Machine-learning estimates, not calculations

With estimated HSE06, we obtain for aluminum at a silicon site paired with chlorine in place of one oxygen atom in zircon-type HfSiO4 (remark: shallow levels aren't counted) a location of ε(+2/+1) above the valence band edge of 0.3 eV.

Calculations on C at a site normally held by O and Y substituting for Sn side by side in rutile SnO2 with estimated HSE06 yield a binding energy of the +1 complex of 1.16 eV.

Calculations on O_Rh + V_Rh complex in fcc Rh with ML-estimated r2SCAN yield a hopping barrier for long-range diffusion of 1.1 eV.

With ML-predicted HSE06, we obtain for one N atom in place of a host O atom in the first coordination shell of Sb substituting for Hf in Hf0.5Zr0.5O2 in hafnia's polar orthorhombic form, with Hf and Zr in alternate (001) planes a pair binding energy at total charge +4 of -0.04 eV.

Calculations on the S_O substitutional defect directly beside a single Na interstitial in rutile GeO2 with ML-estimated HSE06 yield a binding energy for S_O(0) + Na_i(+1) → S_O–Na_i(+1) of 0.14 eV.

Calculations on Mg substituting for Ga paired with W in place of one Ga atom in hexagonal GaN with estimated HSE06 (remark: shallow levels aren't counted) yield a E(+2/+1) − E_VBM of 1.64 eV.

Calculations on the Mn_i-N_i complex in bulk hexagonal BN with ML-HSE06 (remark: shallow levels aren't counted) yield a -1/-2 thermodynamic level below the CBM of 0.39 eV.

Calculations on the Ge_Ga-Mn_Ga pair in β-Ga2O3 with surrogate HSE06 (remark: shallow levels aren't counted) yield a position of the +3/+2 level above the VBM of 0.23 eV.

Calculations on the first-neighbour pair formed by a single Sr atom replacing In and the Ti_Ga substitutional defect in In0.5Ga0.5As, with In and Ga in alternate (001) planes (the real alloy is mostly random) with estimated HSE06 yield a binding energy of the neutral pair of 0.91 eV.

With surrogate HSE06, we obtain for nitrogen substituting for arsenic beside substitutional molybdenum on the gallium sublattice in zinc-blende GaAs (remark: shallow levels aren't counted) a (0/-1) level measured from the valence band maximum of 1.07 eV.

With ML-HSE06, we obtain for C substituting for La paired with a single Y atom replacing La at nearest-neighbour distance in hexagonal La2O3 in P-3m1 a binding energy (positive if they attract) (C_La(+1) + Y_La(0) → C_La–Y_La(+1)) of 0.38 eV.

With estimated r2SCAN, we obtain for migration of interstitial boron in GaSb in F-43m (zinc-blende, charge +3) a diffusion barrier of 0.79 eV.

Calculations on Mn on the Si sublattice in the first coordination shell of a single Ge atom replacing C in 4H-SiC with estimated HSE06 yield a binding energy (positive if they attract) (Ge_C(0) + Mn_Si(+1) → Ge_C–Mn_Si(+1)) of 0.72 eV.

Calculations on a nearest-neighbor pair of interstitial O and Se substituting for O in monoclinic HfO2 in P21/c with surrogate HSE06 (remark: shallow levels aren't counted) yield a +6/+4 charge-state transition energy above the VBM of 0.26 eV.

Calculations on Nb replacing a Zr atom next to a Zr atom at an interstitial site in monoclinic ZrO2 in P21/c with surrogate HSE06 (remark: shallow levels aren't counted) yield a transition level above valence band (+4/+3) of 2.95 eV.

Calculations on a nearest-neighbor pair of C on the Si site and C replacing a N atom in beta-Si3N4 in P63/m with ML-HSE06 yield a binding energy with pair and constituents neutral of 1.45 eV.